Rough figures, taken from calculations and perturbed at random.

Approximate r²SCAN predicts the activation energy for diffusion (Ea) for vacancy-mediated Pt diffusion on the Ir sublattice in fcc Ir (Fm-3m) to be 4.1 eV.
For a F–Si defect pair (F_O–Si_Ga) in β-Ga2O3, we find the approximate r²SCAN association energy (energy released on pairing) for F_O^{+} + Si_Ga^{+} → (F_O–Si_Ga)^{2+} to be about -1.54 eV.
Evaluating the solute–vacancy binding energy Eb (Eb > 0 for attraction) for vacancy-mediated Ti diffusion on the Nb sublattice in bcc Nb (Im-3m) with approximate r²SCAN gives about 0.15 eV.
Q: What is the approximate HSE E_CBM - E(0/2-) for an Al–La defect pair (Al_Zr–La_Hf) in hafnium zirconium oxide HfZrO4 (Pc, ordered arrangement of the alloy atoms) (remark: the host may rearrange around Al_Zr–La_Hf(0))? A: about 4.2 eV.
In approximate HSE06 + SOC, the CBO (second layer relative to the first layer) associated with Zn0.5625Cd0.4375Se0.1875Te0.8125/Hg0.6875Zn0.3125S0.0625Se0.9375 on ZnTe(001) is about -1.1 eV.
The approximate HSE result for the E(+/0) - E_VBM of Ga on Zr's site next to Ta on Zr's site in monoclinic ZrO2 (P21/c) is about 0.24 eV.
Method: approximate r²SCAN+rVV10 with HSE06 band edges; property: VBO (bottom layer relative to the top layer); structure: the 2D heterostructure AlOCl/Mo0.75W0.25S2 (remark: this method failed a lab check: barrier for holes); value: 2.6 eV.
For the grain boundary segregation free energy for Te dissolved in Al at 450 K, the approximate r²SCAN value is -1.06 eV.
At the approximate HSE level, the association energy (energy released on pairing) for neutral defects for In on Ga's site next to interstitial Be in wurtzite GaN (P63mc) is about 0.83 eV.
For InAs0.375P0.625/In0.8125Al0.1875As on AlSb(110), approximate HSE06 + SOC gives the CBO (second layer relative to the first layer) as -0.2 eV.
